Within ML-RPBE, the (130) facet of ZnAgMg₃ (Cmcm) is found to have an adsorption energy of H by RPBE of -0.01 eV.
PdSi on top of BAs(001) was studied in ML-r²SCAN with HSE06 band edges (remark: this method failed a lab check), where its electron barrier equals 1.38 eV.
Within ML-r2SCAN meta-GGA, dilute-limit Nb incorporation in vanadium metal (Pm-3n) is found to have a heat of solution from its element of 0.42 eV.
Hg0.3125Zn0.6875Se/GaAs0.1875Sb0.8125 on InP(110) was studied in ML-HSE06 + SOC (remark: this method failed a lab check), where its electron barrier from the first layer into the second equals 0.71 eV.
TlAgSiS₄ (I-4) was studied in ML-r2SCAN meta-GGA, where its hole mass equals 1.60 m_e.
Within ML-r²SCAN with hybrid band edges, amorphous Zr0.6Si0.4O2 on 4H-SiC (remark: a learned potential made the glass; this method failed a lab check) is found to have an electron barrier of 1.13 eV.
WNi₄ on top of BAs(001) was studied in ML-r²SCAN with HSE06 band edges (remark: this method failed a lab check), where its electron barrier equals 1.41 eV.
Cr₁₁Ga₂S₁₆ (C2/m) was studied in ML-r2SCAN meta-GGA, where its estimated band gap equals 0.00 eV.
The (113) surface of K4MgMo2O10 (C2/m) was studied in ML-r²SCAN+rVV10, where its ionization energy equals 5.39 eV.
Ru2B3 on InGaAs2(110) was studied in ML-r2SCAN meta-GGA, where its interface energy equals 1.24 J/m².
a-ZrHfS (atomic ratio Zr:Hf:S = 45:20:35) was studied in ML-r²SCAN+rVV10 (remark: a learned potential made the glass), where its density equals 7.58 g/cm³.
P4/nmm BaHCl(001) on top of P6₃mc BeO(10-10) was studied in ML-r²SCAN+rVV10 with HSE06 band edges, where its valence offset (film less substrate) equals 1.87 eV.
Within ML-r²SCAN+U, V₄Mn₃NaO₁₂ (Im-3) is found to have a formation energy of -2.35 eV/atom.
RbTh2As3 (P-6m2) was studied in ML-r²SCAN+rVV10, where its estimated band gap equals 0.98 eV.
a Sb(01-12) contact to 1L-HfS₂ was studied in ML-r²SCAN+rVV10 with HSE06 band edges (remark: this method failed a lab check), where its electron barrier equals 0.25 eV.
Within ML-r²SCAN+rVV10, C₁₀H₁₂ClNO₃Se (P-1) is found to have a mean electron effective mass of 6.0 m_e.